{"formula": "aluminum indium gallium sulfide (AlIn6GaS8)", "sg": "Cc", "xc": "ML-r²SCAN+rVV10", "estimated direct gap Eg^dir [eV]": 1.44}